| compound | space group | functional | ωp [eV] |
|---|---|---|---|
| CrAuAl2 | Fm-3m | ML-r2SCAN | 5.04 |